amorphous Sb₂₆Se₄₆Te₂₈ / an ML model of a learned potential / mass density 5.40 g cm⁻³
amorphous Se₅₈Si₂₈Te₁₄ / an ML model of a learned potential / mass density 3.39 g cm⁻³
amorphous As₂₁Ga₁₆Se₆₃ / an ML model of a learned potential / mass density 4.42 g cm⁻³
amorphous Ga₃₉Se₁₄Te₄₇ / an ML model of a learned potential / mass density 4.97 g cm⁻³
amorphous Si₀.₉₆Mg₀.₀₄OxNy (N/(N+O) = 0.36) / an ML model of a learned potential / mass density 2.60 g cm⁻³
amorphous As₂₁S₆Sb₉Si₆₄ / an ML model of a learned potential / mass density 3.87 g cm⁻³
amorphous As₄Sb₁₈Te₇₈ / an ML model of a learned potential / mass density 6.02 g cm⁻³
amorphous Al₀.₅₂Si₀.₄₈OxNy (N/(N+O) = 0.4) / an ML model of a learned potential / mass density 2.84 g cm⁻³
amorphous Al₁₄As₂₃Ge₁₃S₃₆Sb₁₄ / an ML model of a learned potential / mass density 3.89 g cm⁻³
amorphous Si58Sr20Sc14Ta8 oxynitride with 6% N / an ML model of a learned potential / mass density 3.47 g cm⁻³
amorphous Si22Ge11S67 / an ML model of a learned potential / mass density 1.80 g cm⁻³
amorphous Si₀.₆₅Y₀.₂₂Al₀.₁₃O₁.₈₂₅ / an ML model of a learned potential / mass density 2.92 g cm⁻³
amorphous Al₀.₇₄Ge₀.₂₆OxNy (N/(N+O) = 0.09) / an ML model of a learned potential / mass density 3.28 g cm⁻³
amorphous As₂₃Ge₁₆S₅₀Si₁₁ / an ML model of a learned potential / mass density 2.84 g cm⁻³
amorphous Ge18S82 / an ML model of a learned potential / mass density 2.22 g cm⁻³
amorphous As₉Ge₂₆Te₆₅ / an ML model of a learned potential / mass density 5.27 g cm⁻³
amorphous Al₀.₅₅La₀.₂₅Si₀.₂OxNy (N/(N+O) = 0.39) / an ML model of a learned potential / mass density 4.09 g cm⁻³
amorphous Si₀.₅₃Al₀.₂₆Ti₀.₂₁O₁.₈₇ / an ML model of a learned potential / mass density 2.55 g cm⁻³
amorphous S₃₄Si₆₆ / an ML model of a learned potential / mass density 2.63 g cm⁻³
amorphous Si58Ta37Sr5 oxide / an ML model of a learned potential / mass density 4.15 g cm⁻³
amorphous Sc58Se42 oxynitride with 29% N / an ML model of a learned potential / mass density 4.12 g cm⁻³
amorphous Sb48Al45Ti7 oxide / an ML model of a learned potential / mass density 4.01 g cm⁻³
amorphous Si₀.₇₁Sr₀.₂₉OxNy (N/(N+O) = 0.28) / an ML model of a learned potential / mass density 3.21 g cm⁻³
amorphous Al₀.₇₃Y₀.₂₇O₁.₅ / an ML model of a learned potential / mass density 3.64 g cm⁻³
amorphous S₇₁Se₂₉ / an ML model of a learned potential / mass density 2.61 g cm⁻³
amorphous Al₀.₉₅Ta₀.₀₅OxNy (N/(N+O) = 0.22) / an ML model of a learned potential / mass density 3.40 g cm⁻³
amorphous As₂₉Sb₁₁Se₆₀ / an ML model of a learned potential / mass density 4.50 g cm⁻³
amorphous Si₀.₄₇Ti₀.₃₂Sc₀.₂₁OxNy (N/(N+O) = 0.31) / an ML model of a learned potential / mass density 3.37 g cm⁻³
amorphous Sr₀.₄₂Si₀.₄Sc₀.₁₈OxNy (N/(N+O) = 0.4) / an ML model of a learned potential / mass density 3.75 g cm⁻³
amorphous Si12Te15S73 / an ML model of a learned potential / mass density 2.58 g cm⁻³
amorphous Sn₀.₅₈Ta₀.₃₄Sr₀.₀₈OxNy (N/(N+O) = 0.36) / an ML model of a learned potential / mass density 6.00 g cm⁻³
amorphous As₃₇Te₆₃ / an ML model of a learned potential / mass density 5.49 g cm⁻³